Machine-learning estimates, not calculations

{"formula": "PbTi3O7 (001) covered by La2GeI2 (0001)", "xc": "ML-r2SCAN+rVV10", "work of separation per unit area [J m⁻²]": 0.27}